Predictions of a model fitted to DFT for possibly hypothetical materials (not simulated directly)

[ML-r2SCAN, quasi-harmonic to first order] Ca2OsH6 [Fm-3m]: α_V/3 at room temperature (r2SCAN) = 17.2 ×10⁻⁶ K⁻¹
[ML-r2SCAN meta-GGA] TaAl8Bi4O20 [Pmmm, #47]: average linear thermal expansion coefficient at room temperature = 6.1 ×10⁻⁶ K⁻¹
[ML-r2SCAN meta-GGA] RbAlSi [P-3, #147]: average linear thermal expansion coefficient at room temperature = 18.8 ×10⁻⁶ K⁻¹
[ML-r2SCAN, quasi-harmonic to first order] LaMgGaNi2 [P3m1, #156]: α_V/3 at room temperature (r2SCAN) = 13.9 ×10⁻⁶ K⁻¹
[ML-r2SCAN, quasi-harmonic to first order] SrYAlTiO6 [P4_2/n, #86]: α_V/3 at room temperature (r2SCAN) = 8.7 ×10⁻⁶ K⁻¹
[ML-r2SCAN, quasi-harmonic to first order] K4WO5 [P-1]: α_V/3 at room temperature (r2SCAN) = 23.8 ×10⁻⁶ K⁻¹
[ML-r2SCAN meta-GGA] Cu6GaGe [P-6m2]: average linear thermal expansion coefficient at room temperature = 18.3 ×10⁻⁶ K⁻¹
[ML-r2SCAN meta-GGA] Ti7Mn3B22 [R-3, #148]: average linear thermal expansion coefficient at room temperature = 5.9 ×10⁻⁶ K⁻¹
[ML-r2SCAN meta-GGA] HfGaSi2RuRh [R-3m, #166]: average linear thermal expansion coefficient at room temperature = 8.4 ×10⁻⁶ K⁻¹
[ML-r2SCAN meta-GGA] Ba9Al3Hg2C11N13 [R-3, #148]: average linear thermal expansion coefficient at room temperature = 12.1 ×10⁻⁶ K⁻¹
[ML-r2SCAN, quasi-harmonic to first order] BaScZn4 [Imm2, #44]: α_V/3 at room temperature (r2SCAN) = 18.4 ×10⁻⁶ K⁻¹
[ML-r2SCAN, quasi-harmonic to first order] Ce5Sn3 [P6_3/mcm, #193]: α_V/3 at room temperature (r2SCAN) = 11.1 ×10⁻⁶ K⁻¹